Surrogate-model predictions

## LuRh2(111)/LaH2(111)
estimated r2SCAN+rVV10 results
interfacial work of separation: 2.9 J/m^2